# Values estimated by a neural network for possibly hypothetical materials (not first-principles results)

Q: What does ML-r2SCAN+rVV10 give for hexagonal NaBa4SiS4 (P63/mmc) (temp. 300 K)?
A: The lattice thermal conductivity without isotope scattering is 2.18 W/mK.